Machine-learning estimates for real and hypothetical materials (not first-principles results):

With ML-r²SCAN, we obtain for the Nb3Mo–amorphous Al2O3 interface, with 7 interfacial O atoms per nm² (remark: a learned potential made the glass; this method failed a lab check) an effective workfunction Φ_eff of 4.54 eV.
Calculations on the crystalline MoTiN2–amorphous HfO2 interface with ML-r²SCAN (remark: a learned potential made the glass; this method failed a lab check) yield an effective workfunction Φ_eff of 3.83 eV.
Calculations on the ScTa–amorphous HfSiO4 interface with ML-r²SCAN (remark: a learned potential made the glass; this method failed a lab check) yield an effective workfunction Φ_eff of 3.76 eV.
With ML-r²SCAN, we obtain for the largely disordered AlHf–amorphous ZrO2 interface, with 4.5 interfacial O atoms per nm² (remark: a learned potential made the glass; this method failed a lab check) an effective workfunction Φ_eff of 3.58 eV.
Calculations on largely disordered Hf3Si on amorphous HfO2 with 4.5 O/nm² between them with ML-r²SCAN (remark: a learned potential made the glass; this method failed a lab check) yield an effective workfunction Φ_eff of 3.58 eV.
With ML-r²SCAN, we obtain for the largely disordered AlHf–amorphous Al2O3 interface (remark: a learned potential made the glass; this method failed a lab check) an effective workfunction Φ_eff of 3.63 eV.
With ML-r²SCAN, we obtain for the Au3Ca–amorphous Al2O3 interface (remark: a learned potential made the glass; this method failed a lab check) an effective workfunction Φ_eff of 3.75 eV.
Calculations on the crystalline IrNi–amorphous ZrO2 interface, with 4.5 interfacial O atoms per nm² with ML-r²SCAN (remark: a learned potential made the glass; this method failed a lab check) yield an effective workfunction Φ_eff of 5.31 eV.
With ML-r²SCAN, we obtain for the crystalline NbYN2–amorphous HfO2 interface (remark: a learned potential made the glass; this method failed a lab check) an effective workfunction Φ_eff of 3.41 eV.
Calculations on the crystalline Mo3Ta–amorphous Al2O3 interface, with 2 interfacial O atoms per nm² with ML-r²SCAN (remark: a learned potential made the glass; this method failed a lab check) yield an effective workfunction Φ_eff of 4.23 eV.
Calculations on the crystalline Ta3NbC4–amorphous Al2O3 interface, with 4.5 interfacial O atoms per nm² with ML-r²SCAN (remark: a learned potential made the glass; this method failed a lab check) yield an effective workfunction Φ_eff of 4.15 eV.
With ML-r²SCAN, we obtain for the Mg3Co–amorphous HfO2 interface (remark: a learned potential made the glass; this method failed a lab check) an effective workfunction Φ_eff of 3.26 eV.
Calculations on the La–amorphous ZrO2 interface with ML-r²SCAN (remark: a learned potential made the glass; this method failed a lab check) yield an effective workfunction Φ_eff of 3.60 eV.
With ML-r²SCAN, we obtain for crystalline Mo3ZrN4 on amorphous HfSiO4 (remark: a learned potential made the glass; this method failed a lab check) an effective workfunction Φ_eff of 3.93 eV.
Calculations on Ti on amorphous SiO2 with ML-r²SCAN (remark: a learned potential made the glass; this method failed a lab check) yield an effective workfunction Φ_eff of 3.75 eV.
With ML-r²SCAN, we obtain for the WZr–amorphous ZrO2 interface (remark: a learned potential made the glass; this method failed a lab check) an effective workfunction Φ_eff of 3.73 eV.
Calculations on the crystalline Ta3MoC4–amorphous HfSiO4 interface, with 7 interfacial O atoms per nm² with ML-r²SCAN (remark: a learned potential made the glass; this method failed a lab check) yield an effective workfunction Φ_eff of 4.57 eV.
Calculations on the Zr3Mn–amorphous ZrO2 interface with ML-r²SCAN (remark: a learned potential made the glass; this method failed a lab check) yield an effective workfunction Φ_eff of 3.70 eV.
Calculations on crystalline TaAlN2 on amorphous Al2O3 with 7 O/nm² between them with ML-r²SCAN (remark: a learned potential made the glass; this method failed a lab check) yield an effective workfunction Φ_eff of 4.74 eV.
Calculations on the Al3Pb–amorphous ZrO2 interface with ML-r²SCAN (remark: a learned potential made the glass; this method failed a lab check) yield an effective workfunction Φ_eff of 3.65 eV.
With ML-r²SCAN, we obtain for the AlBe–amorphous Al2O3 interface (remark: a learned potential made the glass; this method failed a lab check) an effective workfunction Φ_eff of 3.61 eV.
Calculations on the crystalline Ru3Sc–amorphous Al2O3 interface, with 4.5 interfacial O atoms per nm² with ML-r²SCAN (remark: a learned potential made the glass; this method failed a lab check) yield an effective workfunction Φ_eff of 4.35 eV.
Calculations on the Pb3Ta–amorphous ZrO2 interface with ML-r²SCAN (remark: a learned potential made the glass; this method failed a lab check) yield an effective workfunction Φ_eff of 4.16 eV.
With ML-r²SCAN, we obtain for Ca3Pt on amorphous HfO2 with 4.5 O/nm² between them (remark: a learned potential made the glass; this method failed a lab check) an effective workfunction Φ_eff of 3.42 eV.
With ML-r²SCAN, we obtain for the largely disordered Cd3Al–amorphous Al2O3 interface (remark: a learned potential made the glass; this method failed a lab check) an effective workfunction Φ_eff of 3.78 eV.
Calculations on the Al3Tc–amorphous Al2O3 interface, with 7 interfacial O atoms per nm² with ML-r²SCAN (remark: a learned potential made the glass; this method failed a lab check) yield an effective workfunction Φ_eff of 3.69 eV.
With ML-r²SCAN, we obtain for Nb3Ba on amorphous Al2O3 (remark: a learned potential made the glass; this method failed a lab check) an effective workfunction Φ_eff of 3.29 eV.
Calculations on the BeSr–amorphous Al2O3 interface, with 2 interfacial O atoms per nm² with ML-r²SCAN (remark: a learned potential made the glass; this method failed a lab check) yield an effective workfunction Φ_eff of 3.16 eV.
Calculations on Mn3Au on amorphous SiO2 with ML-r²SCAN (remark: a learned potential made the glass; this method failed a lab check) yield an effective workfunction Φ_eff of 4.40 eV.
With ML-r²SCAN, we obtain for the Sb3Tl–amorphous HfO2 interface (remark: a learned potential made the glass; this method failed a lab check) an effective workfunction Φ_eff of 4.28 eV.
Calculations on the Mo3Ta–amorphous HfSiO4 interface, with 7 interfacial O atoms per nm² with ML-r²SCAN (remark: a learned potential made the glass; this method failed a lab check) yield an effective workfunction Φ_eff of 4.61 eV.
With ML-r²SCAN, we obtain for the PtBe–amorphous SiO2 interface (remark: a learned potential made the glass; this method failed a lab check) an effective workfunction Φ_eff of 4.35 eV.